# ML estimates for possibly hypothetical materials

formula	space group	functional	bulk/shear modulus ratio
Ac3ThBi4	Cmmm	ML-r2SCAN	1.80
Sr5Au4Al	P4/mmm	ML-r2SCAN	2.05
HfMn2C2	R-3m	ML-r2SCAN	1.71
Lu3Zn3In4Cu6Sn6	P4/nmm	ML-r2SCAN	2.24